Learned estimates of DFT results for materials that may not exist

Calculations on the In0.4375Ga0.5625As/In0.8125Al0.1875As0.5Sb0.5 heterojunction, coherently strained to (001)-oriented InP with ML-HSE06 with spin–orbit coupling (remark: this method failed a lab check) yield a conduction band offset ΔE_c (positive if lower in In0.4375Ga0.5625As) of 0.38 eV. Calculations on the In0.4375Ga0.5625As0.4375Sb0.5625/InP heterojunction, coherently strained to (001)-oriented AlAs0.625Sb0.375 with ML-HSE06 with spin–orbit coupling (remark: this method failed a lab check) yield a conduction band offset ΔE_c (positive if lower in In0.4375Ga0.5625As0.4375Sb0.5625) of -0.05 eV.